ML-r²SCAN predicts that lithium/InGaP2(001) has an interfacial energy γ of -2.67 J/m2.

ML-r2SCAN and r2SCAN+rVV10 predicts that trigonal Cs3Sb2Cl9 (caesium antimony chloride) (No. 164) has a total (electronic + ionic) dielectric constant of 10.6.